These calculated values have been blurred a little, so none is exact

Al on In's site next to Zn on In's site in bixbyite In2O3 [Ia-3] was studied in approximate HSE06, where its 0/-1 charge-state transition energy above the VBM equals 0.9 eV.

The nearest-neighbour pair of O at a site normally held by F and an extra H atom between lattice sites in CaF2 [Fm-3m] was studied in approximate HSE06, where its +1/0 level, VBM-referenced equals 2.22 eV.

Within approximate HSE06, B on Si's site in β-Si3N4 is found to have a thermodynamic charge transition level (0/-1) from the valence band of 0.81 eV.

N on O's site next to P on Ge's site in quartz-type GeO2 was studied in approximate HSE06, where its transition level above valence band (+1/0) equals 1.74 eV.

Within approximate HSE06, a nearest-neighbor pair of scandium replacing a hafnium atom and a La_Hf substitution in HfO2 [Pca21] (remark: the host may rearrange around La_Hf–Sc_Hf(0)) is found to have a ε(0/-2) − E_V of 1.05 eV.

The Ge_Si-H_i pair in silicon was studied in approximate HSE06, where its transition level for +1/-1 relative to the VBM equals 1.24 eV.

The nearest-neighbour configuration of a single Cl atom replacing S and the Re_W substitutional defect in bulk 2H-WS2 was studied in approximate HSE06, where its +1/0 thermodynamic level (from VBM) equals 0.64 eV.

The Si_Zr-Y_Zr pair in monoclinic ZrO2 was studied in approximate HSE06, where its position of the 0/-1 level above the VBM equals 1.14 eV.

Within approximate HSE06, the C_S-F_S pair in bulk 2H-MoS2 (remark: at or just beyond a band edge in HSE06) is found to have a +1/0 charge-state transition energy above the VBM of -0.06 eV.

Within approximate HSE06, a complex of the O vacancy and the Si monovacancy at nearest-neighbour separation in sinoite (Si2N2O) is found to have a -1/-2 ionization level above the VBM of 2.97 eV.

Within approximate HSE06, an O_N substitution next to a vacant nitrogen site in wurtzite AlN is found to have a location of ε(+1/0) above the valence band edge of 3.69 eV.

Al on Zr's site next to interstitial H in HfZrO4 [Pc] (an ordered alloy) was studied in approximate HSE06, where its transition level above valence band (0/-2) equals 4.52 eV.

Within approximate HSE06, the N_O-Zn_Ga pair in monoclinic Ga2O3 (remark: N_O–Zn_Ga(+1) is lower with its parts further apart; N_O–Zn_Ga(+1) has rearranged away from the named sites; the host may rearrange around N_O–Zn_Ga(+1)) is found to have a +2/+1 charge-state transition energy above the VBM of 1.58 eV.

The nearest-neighbour configuration of substitutional B on the Ga site and one N atom in an interstitial position in wurtzite GaN [P63mc] was studied in approximate HSE06, where its transition level for +2/+1 relative to the VBM equals 0.99 eV.

Within approximate HSE06, a vacant O site directly beside Al occupying one Y site in bixbyite Y2O3 is found to have a +2/+1 thermodynamic level (from VBM) of 3.87 eV.

The C_Si substitutional defect adjacent to Mg substituting for Si in α-quartz SiO2 was studied in approximate HSE06 (remark: C_Si–Mg_Si can rearrange into a lower defect), where its 0/-1 thermodynamic level (from VBM) equals 2.51 eV.